Estimates for ideal, clean interfaces

formula  theory  remark  result
LaSe(100) (Fm$\bar{3}$m) on top of Ba$_{2}$BiSbO$_{6}$(01$\bar{1}$2) (R$\bar{3}$)  surrogate r²SCAN+rVV10  this method failed a lab check: work of separation  separation work 1.1 J/m2
P213 RhSi(110) on R-3m Ba3V2O8(01-12)  surrogate r²SCAN+rVV10  this method failed a lab check: work of separation  separation work 1 J/m2
P-3m1 PtSe2(0001) on Fm-3m CaTe(100)  surrogate r²SCAN+rVV10  this method failed a lab check: work of separation  separation work 0.4 J/m2
WN(0001) (P$\bar{6}$m2) on top of Re(0001) (P6$_{3}$/mmc)  surrogate r²SCAN+rVV10  -  separation work 8 J/m2
Mo(110)/N-ended tungsten carbide-type TaN(0001) interface  surrogate r²SCAN+rVV10  this method has passed no lab check, and failed one on pairs that react  ideal work of separation (W$_{sep}$) 5.7 J/m2
Li(110) (Im$\bar{3}$m) on top of TaN(10$\bar{1}$1) (P$\bar{6}$m2)  surrogate r²SCAN+rVV10  -  separation work 2.1 J/m2
TbZn(110) (Pm$\bar{3}$m) on top of ScRh$_{3}$(100) (Pm$\bar{3}$m)  surrogate r²SCAN+rVV10  -  separation work 4.1 J/m2
Pt$_{3}$Si(10$\bar{1}$) (C2/m) on top of Pd$_{3}$Sn(110) (Pm$\bar{3}$m)  surrogate r²SCAN+rVV10  -  separation work 3.2 J/m2
In(101)/LaOCl(001) interface  surrogate r²SCAN+rVV10  this method failed a lab check: a work of adhesion's change between two substrates  ideal work of separation (W$_{sep}$) 0.3 J/m2
Fm-3m Pt(111) on P-3m1 ZrS2(0001)  surrogate r²SCAN+rVV10  this method failed a lab check: work of separation  separation work 1.1 J/m2
NiAs(10$\bar{1}$0) (P6$_{3}$/mmc) on top of CuGaSe$_{2}$(101) (I$\bar{4}$2d)  surrogate r²SCAN+rVV10  this method failed a lab check: work of separation  separation work 0.7 J/m2
Ta$_{2}$Ni(211) (I4/mcm) on top of ThRh$_{3}$(111) (Pm$\bar{3}$m)  surrogate r²SCAN+rVV10  -  separation work 4.9 J/m2
Ta(111) (Im$\bar{3}$m) on top of Co$_{2}$FeAl(100) (Fm$\bar{3}$m)  surrogate r²SCAN+rVV10  -  separation work 4.8 J/m2
ErAs(100) (Fm$\bar{3}$m) on top of AlP(100) (F$\bar{4}$3m)  surrogate r²SCAN+rVV10  this method failed a lab check: work of separation  separation work 1.3 J/m2
Ni$_{2}$In$_{3}$(0001) (P$\bar{3}$m1) on top of BaMg$_{2}$As$_{2}$(0001) (P$\bar{3}$m1)  surrogate r²SCAN+rVV10  this method failed a lab check: work of separation  separation work 1.7 J/m2
Be(0001)/K-ended KMgF$_{3}$(001) interface  surrogate r²SCAN+rVV10  this method failed a lab check: a work of adhesion's change between two substrates  ideal work of separation (W$_{sep}$) 0.3 J/m2